Output of a DFT surrogate for known or invented materials

Calculations on P4/mmm FePt(100) on P4mm BaTiO3(110) with ML-r2SCAN+rVV10 with HSE06 band edges (remark: this method failed a lab check) yield a Φ_Bn of 0.1 eV.